formula & symmetry & theory & remark & result \\
\hline
Pt1 Sc1 Y2 & Pnma & ML-r2SCAN & - & resistivity ρ at 300 K 181 μΩ-cm \\
V₃Ru in contact with Al₂O₃ & - & ML-r2SCAN & a learned potential made the glass & unrelaxed work of adhesion 2.7 J m-2 \\
a-Si–C–O–H (51 at.% Si, 14 at.% C, 5 at.% O and 30 at.% H, ρ = 1.943 g/cm³) & - & ML-r2SCAN+rVV10 & a learned potential made the glass & Young's modulus of elasticity 68 GPa \\
Ca9 Ga3 Si2 Zn1 & Immm & ML-r2SCAN & - & B_0 37 GPa \\